Values estimated by a neural network for known or invented materials (not simulated directly):

ML-HSE06 predicts that the point defect Cl_O in orthorhombic AgAl4O8Sb in Ama2 (remark: further charges may be stable) has a transition level above valence band (+1/0) of 3.17 eV.
ML-r2SCAN with HSE06 band edges predicts that F on O's site in Y2TiO5 in Pnma (remark: further charges may be stable) has a transition level above valence band (+1/0) of 4.33 eV.